crystal	method	remark	E [GPa]
amorphous Ge40Sb12As13Nb35	ML-r2SCAN+rVV10	a learned potential made the glass	93
amorphous In<sub>29</sub>Ga<sub>5.9</sub>Sn<sub>4.3</sub>O<sub>60.9</sub>	ML-r2SCAN+rVV10	a learned potential made the glass	112
amorphous SbPSe (atomic ratio Sb:P:Se = 44:16:40)	ML-r2SCAN+rVV10	a learned potential made the glass	23.8
amorphous MoBP (atomic ratio Mo:B:P = 54:42:4)	ML-r2SCAN meta-GGA	a learned potential made the glass; the modulus is about 15% above a fully relaxed glass's	267
amorphous Al<sub>16.1</sub>Hf<sub>12.4</sub>La<sub>9</sub>O<sub>62.5</sub>	ML-r2SCAN+rVV10	a learned potential made the glass	120
amorphous Si<sub>21.2</sub>Y<sub>11.3</sub>Sr<sub>4</sub>O<sub>63.4</sub>	ML-r2SCAN+rVV10	a learned potential made the glass	80
amorphous Sb41Ge18Te41	ML-r2SCAN+rVV10	a learned potential made the glass	26.1
amorphous FeNbB (atomic ratio Fe:Nb:B = 74:8:18)	ML-r2SCAN meta-GGA	a learned potential made the glass; the modulus is about 15% above a fully relaxed glass's	166